Machine-learning estimates, not calculations

At the estimated HSE06 level, Ta substituting Sc and migrating via a Sc vacancy with charge -1 in Sc2O3 (bixbyite) shows a long-range migration barrier of 3.24 eV.